Predictions of a model fitted to DFT for real and hypothetical materials

YSc2Se3 in #71; ML-r2SCAN; incompressibility: 86 GPa
Cd2Ta2O7 in P-1; ML-r2SCAN; incompressibility: 122 GPa
La6CoIr2 in #14; ML-r2SCAN; incompressibility: 39.1 GPa
K5Bi4InTeS9 in #160; ML-r2SCAN+rVV10; incompressibility: 42.6 GPa